Surrogate-model predictions

[ML-estimated r²SCAN+rVV10] CaGeN₂(110) covered by hexagonal GaN(101̄0): separation work = 1.7 J/m²
[ML-estimated r²SCAN+rVV10] P4/nmm PaAs2(001) on P-3m1 Ba3MgNb2O9(01-11) (remark: this method failed a lab check: work of separation): separation work = 1.3 J/m²